Estimated by a model fitted to DFT

compound & method & remark & ideal work of separation [J m⁻²] \\
\hline
trigonal Ti6O(10-10) on a fcc Ag(111) substrate & estimated r2SCAN+rVV10 & - & 2.63 \\
hexagonal Cd(0001) on a hexagonal Pt2B(10-10) substrate & estimated r2SCAN+rVV10 & - & 2.06 \\
L12 HfIr3(111) on an α-BiTaO4(010) substrate & estimated r2SCAN+rVV10 & this method failed a lab check: work of separation & 1.51 \\
α-Pa(101) on an orthorhombic BaPd(010) substrate & estimated r2SCAN+rVV10 & - & 1.82 \\
orthorhombic Ba2ZnSb2(011) on a CdSb-type ZnAs(100) substrate & estimated r2SCAN+rVV10 & - & 0.84 \\
P63/mmc TlInS2(10-12) on I-42d CuAlS2(110) & estimated r2SCAN+rVV10 & - & 0.65 \\
cubic LaTe(100) on a tetragonal TaMoN(001) substrate & estimated r2SCAN+rVV10 & - & 1.13 \\
α-MoB(001) on an orthorhombic CuTe(001) substrate & estimated r2SCAN+rVV10 & - & 1.06 \\
L12 VIr3(111) on an orthorhombic BaSiO3(001) substrate & estimated r2SCAN+rVV10 & this method failed a lab check: work of separation & 1.15 \\
orthorhombic LaRh(111) on a fcc Ag(111) substrate & estimated r2SCAN+rVV10 & - & 1.86 \\
tetragonal Zr3Ge(100) on a monoclinic Sr2Ru3O10(10-1) substrate & estimated r2SCAN+rVV10 & - & 6.2 \\
hexagonal Pd2Ge(10-10) on a hexagonal InGaO3(10-12) substrate & estimated r2SCAN+rVV10 & this method failed a lab check: work of separation & 1.95 \\
cubic Ge(110) on a cubic AlAs(110) substrate & estimated r2SCAN+rVV10 & - & 2.1 \\
tetragonal Si3Ge(112) [diamond structure (110)] on a cubic Cu3TaS4(110) substrate & estimated r2SCAN+rVV10 & - & 1.16 \\
tetragonal NbTe4(100) on a trigonal AgScSe2(0001) substrate & estimated r2SCAN+rVV10 & this method failed a lab check: work of separation & 0.8 \\
cubic TaC(100) on a cubic SiGe(110) substrate & estimated r2SCAN+rVV10 & this method failed a lab check: work of separation & 1.53 \\
tetragonal ZrO2(100) on an orthorhombic Sr3GeO(001) substrate & estimated r2SCAN+rVV10 & - & 1.22 \\
MoSi2-type TaNi2(001) on a hexagonal NiSb(10-10) substrate & estimated r2SCAN+rVV10 & - & 2.87 \\
α-GaGeTe(0001) on a rock-salt KI(110) substrate & estimated r2SCAN+rVV10 & - & 0.17 \\
Fm-3m TaN(100) on Pnma BaCl2(001) & estimated r2SCAN+rVV10 & this method failed a lab check: work of separation & 0.58 \\
Pm-3m TmAu(110) on R-3c Zr3O(10-11) & estimated r2SCAN+rVV10 & - & 2.66 \\
monoclinic Ta2Te3(20-1) on a cubic Co2MnGa(110) substrate & estimated r2SCAN+rVV10 & - & 1.12 \\
CuZn(110)/TaN(10−10) (tungsten carbide type) & estimated r2SCAN+rVV10 & this method has passed no lab check, and failed one on pairs that react & 1.79 \\
Pm-3m NdB6(111) on Fm-3m Au(100) & estimated r2SCAN+rVV10 & - & 1.93 \\
orthorhombic Y3Ge5(010) on a fcc Ag(110) substrate & estimated r2SCAN+rVV10 & - & 1.69 \\
Cmcm ScSi(111) on R-3c Ti2O3(01-12) & estimated r2SCAN+rVV10 & - & 1.73 \\
Fd-3m LaRh2(111) on Pnma Cr3C2(001) & estimated r2SCAN+rVV10 & - & 3 \\
tetragonal V8N(100) on a cubic SnTe(100) substrate & estimated r2SCAN+rVV10 & this method failed a lab check: work of separation & 2.78 \\
tetragonal FePt(101) on an AlB2-type ThNi2(10-10) substrate & estimated r2SCAN+rVV10 & - & 3.77 \\
P-3m1 Ta2C(0001) on I-42d AgAlTe2(103) & estimated r2SCAN+rVV10 & this method failed a lab check: work of separation & 2.44 \\
bcc V(100) on a rhombohedral BaGeF6(11-20) substrate & estimated r2SCAN+rVV10 & this method failed a lab check: work of separation & 0.96 \\
tetragonal Zr3Te(110) on a fcc Au(110) substrate & estimated r2SCAN+rVV10 & - & 4.36 \\